Values estimated by a neural network for materials that may not exist

SrCaCdP2 (Cmc21), at 300 K | ML-r²SCAN+rVV10 | median phonon lifetime (heat-carrying modes): 14.9 ps
SrPd2 (P6/mmm, #191) | ML-r2SCAN meta-GGA | daylight transmittance of a 10 nm film: 29.2 %